Zn3MgTe4 in I-42m by ML-r2SCAN+rVV10 and r2SCAN => wavenumber of the most intense infrared band 243 cm⁻¹
PbNb2O6 in Pbcn by ML-r2SCAN meta-GGA => wavenumber of the most intense infrared band 551 cm⁻¹
Ba₂MnCd₂HgTe₆ in Cmcm, No. 63 by ML-r2SCAN+rVV10 and PBEsol+U => wavenumber of the most intense infrared band 115 cm⁻¹
Ce₄Pu₂S₃N₆ in P312, No. 149 by ML-r2SCAN meta-GGA => wavenumber of the most intense infrared band 295 cm⁻¹
bismuth chloride oxide in Pnma, No. 62 by ML-r2SCAN+rVV10 and r2SCAN => wavenumber of the most intense infrared band 211 cm⁻¹
BaCd₂MgSi₂O₈ in P3̄m1, No. 164 by ML-r2SCAN meta-GGA => wavenumber of the most intense infrared band 969 cm⁻¹
Na₂CuH₄ in P2₁/c, No. 14 by ML-r2SCAN and HSE06 => wavenumber of the most intense infrared band 1348 cm⁻¹
CaVO4 in C2/c by ML-PBEsol+U => wavenumber of the most intense infrared band 821 cm⁻¹
CaV₂Se₆ in P3̄1m, No. 162 by ML-r2SCAN meta-GGA => wavenumber of the most intense infrared band 160 cm⁻¹
Lu₄TeSF₈ in R3̄m, No. 166 by ML-r2SCAN meta-GGA => wavenumber of the most intense infrared band 254 cm⁻¹
MoC₂F₄ in P1̄, No. 2 by ML-r2SCAN+U+rVV10 and HSE06 => wavenumber of the most intense infrared band 888 cm⁻¹
CsPH₃ in Pnma, No. 62 by ML-r2SCAN meta-GGA => wavenumber of the most intense infrared band 1412 cm⁻¹
BaAgBiSe₃ in P2₁/m, No. 11 by ML-r2SCAN+rVV10 and r2SCAN => wavenumber of the most intense infrared band 87 cm⁻¹
ZnNiSnF₆ in P312, No. 149 by ML-r2SCAN+U and HSE06 => wavenumber of the most intense infrared band 314 cm⁻¹
barium thioaluminate in P1, No. 1 by ML-r2SCAN meta-GGA => wavenumber of the most intense infrared band 428 cm⁻¹
B₂WO₆ in P2/c, No. 13 by ML-r2SCAN meta-GGA => wavenumber of the most intense infrared band 1280 cm⁻¹
SrCaSO in F4̄3m, No. 216 by ML-r2SCAN+rVV10 and r2SCAN => wavenumber of the most intense infrared band 246 cm⁻¹
Nd₁₂TaNb₃O₂₈ in P1̄, No. 2 by ML-r2SCAN meta-GGA => wavenumber of the most intense infrared band 275 cm⁻¹
InTa3N6 in P21/m by ML-r2SCAN meta-GGA => wavenumber of the most intense infrared band 263 cm⁻¹
Al(SO₄)H in C2/c, No. 15 by ML-r2SCAN meta-GGA => wavenumber of the most intense infrared band 1649 cm⁻¹
NdAgTe2 in P212121 by ML-r2SCAN meta-GGA => wavenumber of the most intense infrared band 112 cm⁻¹
lithium molybdate in Pnma, No. 62 by ML-r2SCAN meta-GGA => wavenumber of the most intense infrared band 827 cm⁻¹
ruthenium(III) iodide in P1̄, No. 2 by ML-r2SCAN+U+rVV10 and HSE06 => wavenumber of the most intense infrared band 207 cm⁻¹
YCuSe₂ in Pnma, No. 62 by ML-r2SCAN meta-GGA => wavenumber of the most intense infrared band 167 cm⁻¹